Machine-learning estimates for possibly hypothetical materials (not first-principles results)

Compound & Symmetry & System & Method & Ionization energy [eV] \\
\hline
cesium potassium copper arsenide (CsK3Cu2As2) & Pm & (10-1) surface plane, from the bulk band edges & ML-HSE06 hybrid DFT & 2.09 \\
Mo1 O8 S2(01-1) slab & P-1 & from the bulk band edges & ML-HSE06 hybrid DFT & 8.56 \\
Cs1 S1 Se2 V1(011) slab & P-1 & from the bulk band edges & ML-r2SCAN meta-GGA & 4.86 \\
Ir1 O6 Sb1 V1(110) slab & P42nm & from the bulk band edges & ML-HSE06 hybrid DFT & 6.75 \\
lutetium titanium oxide (Lu2Ti2O7) & C2/m & (110) surface plane, from the bulk band edges & ML-r2SCAN meta-GGA & 7.45 \\
O8 P2 Sr1 W1 Zn1(01-1) slab & P-1 & from the bulk band edges & ML-HSE06 hybrid DFT & 5.13 \\
WTeO6 & P21/c & (011) surface, from the bulk band edges & ML-HSE06 hybrid DFT & 9.74 \\
MgZn2O3 & Imm2 & (100) surface, from the bulk band edges & ML-r2SCAN meta-GGA & 6.03 \\